# Output of a DFT surrogate for known or invented materials

ML-r²SCAN run on largely disordered AgAl on amorphous HfO2 with 7 O/nm² between them (remark: a learned potential made the glass) finished: unrelaxed W_sep = 4.20 J m⁻²
ML-r²SCAN run on In3Re/a-HfSiO4 (remark: a learned potential made the glass) finished: unrelaxed W_sep = 0.32 J m⁻²
ML-r²SCAN run on crystalline Mo3CoN4/a-SiO2 (remark: a learned potential made the glass) finished: unrelaxed W_sep = 0.83 J m⁻²
ML-r²SCAN run on crystalline Hf3TiC4 on amorphous HfO2 with 7 O/nm² between them (remark: a learned potential made the glass) finished: unrelaxed W_sep = 2.79 J m⁻²
ML-r²SCAN run on Re3Mo on amorphous ZrO2 (remark: a learned potential made the glass) finished: unrelaxed W_sep = 2.98 J m⁻²
ML-r²SCAN run on Ca3Sb on amorphous HfO2 (remark: a learned potential made the glass) finished: unrelaxed W_sep = 2.82 J m⁻²
ML-r²SCAN run on crystalline Hf3MoN4 on amorphous HfSiO4 (remark: a learned potential made the glass) finished: unrelaxed W_sep = 0.87 J m⁻²
ML-r²SCAN run on crystalline Ti3Nb/a-ZrO2 (remark: a learned potential made the glass) finished: unrelaxed W_sep = 4.70 J m⁻²